{"formula": "amorphous Si20.1B9.5La4Ca2.9O63.4", "xc": "ML-r2SCAN+rVV10", "remark": "a learned potential made the glass", "energy of formation ΔEf [eV atom⁻¹]": -2.99}
{"formula": "amorphous La16.8Al11.8Zr6.1Si3.4O61.9", "xc": "ML-DFT-r2SCAN", "remark": "a learned potential made the glass", "ε(0)": 17.9}